Machine-learning estimates, not calculations

At the ML-estimated r2SCAN+rVV10 level, orthorhombic KO(111) on a hexagonal Na$_3$Sb(0001) substrate shows an ideal work of separation (W$_{sep}$) of 0.47 J m⁻².
According to ML-estimated r2SCAN+rVV10, Pm-3m TiTc(111) on Im-3m K(111) has an ideal work of separation (W$_{sep}$) of 1.21 J m⁻².